Estimates, from a fitted model

For each compound: ML-estimated a lattice parameter [Å]; ML-estimated incompressibility [GPa]
CoNi0.94PPd0.06 (P-62m) = 6.87, 194
Ga2SeTe (P-3m1) = 3.947, 32.9
TbKSe2 (R-3m) = 4.207, 39.2
LaAgMgAs2 (P-3m1) = 4.422, 60
GaSbCo2 (Fm-3m) = 5.798, 148
Co1.78Sr2.22O (Pm-3m) = 5.267, 46.5
BiCr (Fm-3m) = 4.397, 58
Fe3Se (P6322) = 6.050, 99